Learned estimates of DFT results for known or invented materials (not simulated directly)

Crystal; Space group; Theory; Mean sound speed [km/s]
Y2NiPt3; P63/mmc; ML-r2SCAN meta-GGA; 2.54
Sm5Y3O; I4/mcm, #140; ML-r2SCAN meta-GGA; 2.19
Cu3Ni(OH)6Cl2; P-3m1, #164; ML-r2SCAN+rVV10; 3.04
Ca3In4NiRh; R3m, #160; ML-r2SCAN meta-GGA; 2.38
Ba4PdCu; P2/m, #10; ML-r2SCAN+rVV10; 1.33
Cu3O; C2/m, #12; ML-r2SCAN meta-GGA; 2.20
Mo5Nb2Co6; R-3m, #166; ML-r2SCAN meta-GGA; 3.61
SrAcFeTaO6; P21, #4; ML-r2SCAN meta-GGA; 3.06
Sc6NiSb2; P-62m, #189; ML-r2SCAN meta-GGA; 3.43
LiMnTe2; I4/m, #87; ML-r2SCAN meta-GGA; 1.62
Y2Ir5Si2; P4/mmm, #123; ML-r2SCAN meta-GGA; 3.07
GdSnPO4; I-4, #82; ML-r2SCAN meta-GGA; 2.40
Nb2InP; Pn-3m; ML-r2SCAN meta-GGA; 3.24
SrLaCo4; F-43m, #216; ML-r2SCAN meta-GGA; 1.67
TaTi8NbInC6; P31m, #157; ML-r2SCAN meta-GGA; 4.82
Ta12P7; P-6; ML-r2SCAN meta-GGA; 3.23